Estimated by a model fitted to DFT

When Na at a site normally held by In and substitutional Mo on the In site side by side in bixbyite In2O3 (Ia-3) is calculated with estimated HSE06 (remark: shallow levels aren't counted), the transition level below conduction band (+2/+1) is 2.45 eV.

We ran ML-estimated HSE06 on As on O's site next to Sr on Sn's site in rutile SnO2 (remark: shallow levels aren't counted) and found that its transition level below conduction band (+3/+1) is 1.17 eV.

When the vanadium interstitial neighboring a Mg-for-Hf substitution in ferroelectric orthorhombic HfO₂ is calculated with ML-hybrid DFT (HSE06) (remark: shallow levels aren't counted), the (4-/5-) charge transition level below the CBM is 0.02 eV.

We ran ML-estimated HSE06 on N on O's site next to O on Zr's site in HfZrO4 (Pc) (an ordered alloy) (remark: shallow levels aren't counted) and found that its depth of the +3/+2 level below the CBM is 3.53 eV.